Estimated by a model fitted to DFT

At the estimated HSE06 hybrid DFT level, the vacancy–potassium complex (V$_{\mathrm{Si}}$–K$_{\mathrm{i}}$) in alpha-quartz silicon(IV) oxide in P3$_2$21, #154 shows a binding energy (positive if they attract) (v_Si(-3) + K_i(+1) → v_Si–K_i(-2)) of 5.12 eV. According to ML-HSE06 hybrid DFT, the barium–tantalum complex (Ba$_{\mathrm{Hf}}$–Ta$_{\mathrm{Hf}}$) in ferroelectric orthorhombic hafnium(IV) oxide has a binding energy (positive if they attract) (Fermi level at the host's own trapped hole's level) of 0.22 eV.